Surrogate-model predictions

Formula  Symmetry  System  Theory  Remark  Result
beta-Ga2O3  C2/m  Ca_Ga-Te_O pair  ML-estimated HSE06  shallow levels aren't counted  transition level above valence band (+1/-1) 2.19 eV
2H-WS2  P63/mmc  complex of C on the W site and interstitial Fe  ML-estimated HSE06  shallow levels aren't counted  E(0/-1) − E_VBM 1.41 eV
zinc-blende GaP  -  S atom occupying a P site beside substitutional As on the Ga sublattice  ML-HSE06  shallow levels aren't counted  transition level for +2/+1 relative to the VBM 0.1 eV
B4 ZnO  -  one Te atom in place of a host O atom paired with S at a site normally held by O at nearest-neighbour distance  estimated HSE06  shallow levels aren't counted  +1/0 level, VBM-referenced 0.75 eV